Surrogate-model predictions

Calculations on Pd₁₆S₇(110) on Ni₃Ge(110) with ML-predicted r2SCAN+rVV10 yield a W_sep of 3.7 J/m2.
Calculations on LiF(100) on Cu₂CdGeTe₄(001) with ML-predicted r2SCAN+rVV10 yield a W_sep of 0.2 J/m2.
With ML-predicted r2SCAN+rVV10, we obtain for I4/m Ti4O5(001) on Pm-3m ZrRu(100) a W_sep of 3.5 J/m2.
Calculations on Fm-3m ZrO2(111) on R-3 Y6WO12(01-12) with ML-predicted r2SCAN+rVV10 yield a W_sep of 1.5 J/m2.
Calculations on Mg₂NF(101) on PbI₂(0001) [4H polytype] with ML-predicted r2SCAN+rVV10 yield a W_sep of 0.3 J/m2.
With ML-predicted r2SCAN+rVV10, we obtain for Sr₂Ru₃O₁₀(100) on IrSi(101) a W_sep of 1.3 J/m2.
Calculations on Fm-3m YH2(110) on P-62m TaN(10-11) with ML-predicted r2SCAN+rVV10 yield a W_sep of 2.1 J/m2.
With ML-predicted r2SCAN+rVV10, we obtain for Hf(0001) on MoN-ended MoN(11−20) (δ-MoN structure) (remark: this method has passed no lab check, and failed one on pairs that react) a W_sep of 4.7 J/m2.
With ML-predicted r2SCAN+rVV10, we obtain for LaTe(100) on NbRuSb(110) (remark: this method failed a lab check: work of separation) a W_sep of 1.5 J/m2.
Calculations on the Mo₂B(101)–Ca(001) interface with ML-predicted r2SCAN+rVV10 (remark: this method has passed no lab check, and failed one on pairs that react) yield a W_sep of 2.2 J/m2.
Calculations on P63/mmc Ti2AlC(0001) on P63/mmc Zr2InN(0001) with ML-predicted r2SCAN+rVV10 yield a W_sep of 3.8 J/m2.
Calculations on YH₂(111) on OsAl₂(101) with ML-predicted r2SCAN+rVV10 (remark: this method failed a lab check: work of separation) yield a W_sep of 1.9 J/m2.
Calculations on Pm-3m MgAg(110) on I41/amd Mo2N(100) with ML-predicted r2SCAN+rVV10 yield a W_sep of 2.2 J/m2.
Calculations on NiB(010) on BAsO₄(100) with ML-predicted r2SCAN+rVV10 (remark: this method failed a lab check: work of separation) yield a W_sep of 0.5 J/m2.
Calculations on CsAu(110) on Cu₂ZnSiTe₄(110) with ML-predicted r2SCAN+rVV10 yield a W_sep of 0.7 J/m2.
With ML-predicted r2SCAN+rVV10, we obtain for P63/mmc Mg(10-11) on C2/m Pt3Si(11-1) a W_sep of 3.2 J/m2.
With ML-predicted r2SCAN+rVV10, we obtain for CdTe(100) on Ge(100) a W_sep of 0.9 J/m2.
With ML-predicted r2SCAN+rVV10, we obtain for YCo₅(112̄1) on RuAs₂(101) (remark: this method failed a lab check: work of separation) a W_sep of 3.4 J/m2.
Calculations on I41/amd Sn(100) on P6/mmm LaGa2(10-12) with ML-predicted r2SCAN+rVV10 yield a W_sep of 1.8 J/m2.
Calculations on the VSi₂(112̄1)–Mo(110) interface with ML-predicted r2SCAN+rVV10 (remark: this method has passed no lab check, and failed one on pairs that react) yield a W_sep of 4.4 J/m2.
Calculations on the PtSi(111)–Os(0001) interface with ML-predicted r2SCAN+rVV10 (remark: this method has passed no lab check, and failed one on pairs that react) yield a W_sep of 3.8 J/m2.
Calculations on Sr(0001) on Cu₃Al(001) with ML-predicted r2SCAN+rVV10 yield a W_sep of 2 J/m2.
With ML-predicted r2SCAN+rVV10, we obtain for Fm-3m ZrN(100) on Cmmm Ta5B6(010) a W_sep of 4.5 J/m2.
Calculations on InSb(110) on KBr(110) with ML-predicted r2SCAN+rVV10 yield a W_sep of 0.4 J/m2.
With ML-predicted r2SCAN+rVV10, we obtain for Ru₇B₃(101̄0) on Nb₃Au(100) a W_sep of 5.1 J/m2.
With ML-predicted r2SCAN+rVV10, we obtain for Fd-3m Mg2GeO4(110) on F-43m BeTe(110) a W_sep of 2.1 J/m2.
With ML-predicted r2SCAN+rVV10, we obtain for P-6m2 TaN(10-11) on R-3m Sr2NI(0001) (remark: this method failed a lab check: work of separation) a W_sep of 0.5 J/m2.
Calculations on Th(100) on MgTe₂(100) with ML-predicted r2SCAN+rVV10 (remark: this method failed a lab check: work of separation) yield a W_sep of 2.2 J/m2.
Calculations on Mo₃Al₂C(110) on CoGa(110) with ML-predicted r2SCAN+rVV10 yield a W_sep of 3.5 J/m2.
Calculations on YNiBi(100) on MgO(100) with ML-predicted r2SCAN+rVV10 yield a W_sep of 0.8 J/m2.
With ML-predicted r2SCAN+rVV10, we obtain for Ta₂AlC(0001) on Ni₃Sn₄(100) a W_sep of 4 J/m2.
With ML-predicted r2SCAN+rVV10, we obtain for Pd(111) on HfC(001) (rock salt structure) (remark: this method has passed no lab check, and failed one on pairs that react) a W_sep of 3.2 J/m2.